# Learned estimates of DFT results

ML-r²SCAN predicts that the (100) surface of AuGeSi in Amm2 has a surface energy σ of 0.8 J/m².
ML-r²SCAN predicts that BPd$_{3}$(021) surface in Pnma has a work function of 4.9 eV.
ML-r²SCAN+rVV10 predicts that Al$_{0.52}$Ti$_{0.48}$O$_{1.539}$N$_{0.134}$ glass (remark: a learned potential made the glass) has a Young's modulus E of 148 GPa.
ML-HSE06 with spin–orbit coupling gives an In$_{0.125}$Al$_{0.875}$As/GaAs heterostructure, (110) orientation, at the in-plane lattice constant of ZnSe$_{0.75}$Te$_{0.25}$ (remark: this method failed a lab check) a conduction band offset (GaAs relative to In$_{0.125}$Al$_{0.875}$As) of -0.4 eV.
ML-r²SCAN predicts that the (131) surface of Y3ONSe2 in C2/m has a surface energy σ of 0.7 J/m².
ML-r²SCAN and r²SCAN+rVV10 gives I$_{6}$OSr$_{4}$ in P6$_{3}$mc a static k value of 9.
ML-r²SCAN gives MgNi$_{2}$Se$_{3}$ in P$\bar{3}$m1 a bare plasma frequency ω$_{pl}$ of 1.4 eV.
ML-r²SCAN predicts that Al$_{3}$C$_{3}$GaNYb$_{2}$ in Amm2 has an electrical resistivity at 300 K of 39 micro-ohm cm.